# A fitted model's guesses (not first-principles results)

[ML-r2SCAN+rVV10 with HSE06 band edges] monolayer α-In2Se3 (tetrahedral In down) on TiS2 (remark: this method failed a lab check): electron barrier height = 1.35 eV